| Crystal | Space group | System | Theory | Remark | Result |
|---|---|---|---|---|---|
| Cs2NaCoF6 | Fm-3m | interstitial F | ML-HSE06 hybrid DFT | further charges may be stable | transition level above valence band (0/-1) 2.51 eV |
| CaRh2O6(1 0 0) surface | Pmn2_1 | - | ML-r2SCAN meta-GGA | - | work function 5.63 eV |
| Au2CSe | Pc | (10-2) surface | an ML model of the study of adsorption in HSE06+D4 (starting from r²SCAN's structures) | - | adsorption energy of Cl by HSE06+D4 -0.30 eV |
| NbB(001)/Sr3V2O8(0001) Schottky contact | - | - | ML-r²SCAN+rVV10 with HSE06 band edges | this method failed a lab check | electron barrier 0.53 eV |